Surrogate-model predictions

monoclinic HfO2, first-neighbour pair formed by Na at an interstitial site and a single Al atom replacing Hf / ML-predicted HSE06 (remark: shallow levels aren't counted) / depth of the +1/0 level below the CBM 5.07 eV
rutile SnO2 [P42/mnm], Sc_Sn-W_Sn pair / ML-HSE06 / stabilization energy of the pair in Sc_Sn(-1) + W_Sn(+1) → Sc_Sn–W_Sn(0) 0.73 eV
α-Al2O3, Se_O-Ti_Al complex / estimated HSE06 / binding energy (positive if they attract) (Se_O(0) + Ti_Al(+1) → Se_O–Ti_Al(+1)) 0.41 eV
quartz (SiO2) [P3221], one H atom in an interstitial position adjacent to Y at a site normally held by Si / ML-predicted HSE06 (remark: shallow levels aren't counted) / thermodynamic charge transition level (+2/+1) from the valence band 0.21 eV